Estimates, from a fitted model

ML-estimated bulk modulus [gigapascals]
SrEr2As2O7: 80
Fe$_{2}$Mo$_{3}$O$_{12}$: 45
H$_{8}$Y$_{3}$: 80
IrPt$_{2}$: 310
strontium hexafluorotitanate: 46
GdPRh: 130
La2ZnS4: 64
FeO$_{3}$Rb$_{3}$: 40
Tb2InC (P63/mmc): 80
Zn$_{0.92}$La$_{0.08}$O: 140
Pr0.5Eu0.5: 16
Al$_{2}$Si$_{0.6}$Ge$_{0.4}$O$_{5}$: 170
B$_{6}$Bi: 150
Tb0.98Pr0.02ZnAl: 72
Pr8Ga7Ag3O24: 150
As$_{12}$LaRh$_{4}$: 130
OsSb$_{3}$Zr$_{5}$: 130
CrLiSe$_{2}$: 52
B$_{2}$Fe$_{2}$Ir$_{2}$Lu$_{4}$O$_{15}$: 180
C$_{4}$Ga$_{4}$Si: 150
Mg$_{0.93}$Ga$_{0.07}$B$_{2}$: 140
Cd2Os2S7: 73
NiRu$_{4}$Sb$_{12}$ (Im$\bar{3}$): 110
Ge$_{0.6}$Sn$_{0.4}$O$_{2}$: 200
Zn$_{0.15}$Pt$_{0.85}$Sb$_{0.57}$Bi$_{1.35}$: 90
Br2CoO6: 24
SeTi$_{4}$: 120
Bi$_{0.24}$Sb$_{1.76}$Te$_{3}$: 38
NaP3S8: 15
BaHfAs2O8: 53
Ba$_{0.92}$Ni$_{4}$Sb$_{10.78}$Sn$_{1.22}$: 78
Re$_{0.3}$Mo$_{0.7}$B$_{2}$: 310